Estimates, from a fitted model

For each compound: ML-estimated elastic constant c11 [GPa]; ML-estimated Debye temperature [K]; ML-estimated thermal conductivity [W/m·K]; ML-estimated isotropic shear modulus [GPa]
SiCd2 | 107 273 7.4 33
Mn3Sc2(SiO4)3 | 274 643 3.8 78
KClCu5V2O10 | 133 354 1.9 30
Mg0.99Mn0.01O2H2 | 159 576 16 37
Ni7Eu2 | 171 289 17 51
Pd54Co23Al23 | 217 330 42 63
CuLiF3 | 89 419 2.5 32
Nb0.8Ti0.2 [Im-3m] | 207 266 21 35
Be1.8Cd0.2SiO4 | 302 809 9 90
Mn3Co2Si3O12 | 215 561 3.0 61
CoH3 | 206 644 19 68
KRbBr2 | 34.1 149 2.1 7.1
Cr0.17W0.83 | 505 390 100 150
Co2LaCl5O13 | 67 266 1.9 16
GaInLa4Cs3P7 | 71 219 0.9 21
Ba4Ho6Hg3Br6O13 | 130 230 1.3 30
Ru0.86Rh0.14 [P63/mmc] | 543 531 90 180
Zn0.97Mn0.03O2H2 | 63 350 6.2 17
B0.9Sc0.1N | 375 988 18 100
FeNiLi [Fm-3m] | 126 371 36 38
potassium calcium trifluoride | 111 419 4.4 28
Nb0.7Mn2.3 | 215 409 10 90
In4NiHoGe2 [R-3m] | 121 233 21 34
Sc2CoO4 | 247 596 6.8 74
GdCr3As4 | 167 332 3.7 58
Zn0.74Fe0.18Mg0.08Al1.9K0.1O4 | 274 719 7.0 90
Ca3As2 | 82 296 2.8 25
Mg3Zn13Se16 | 91 266 4.3 25
Ta0.85Nb0.15C0.98 | 699 614 45 220
CuCsF3 | 48.8 228 1.3 16
ReGe [Fd-3m] | 348 329 11 100
GeN | 135 433 51 60